Values estimated by a neural network for real and hypothetical materials (not first-principles results).

crystal	symmetry	method	13 component of the elastic stiffness tensor in Voigt notation [GPa]
LaTmSc2Ga2O	I4/mmm	ML-r²SCAN	40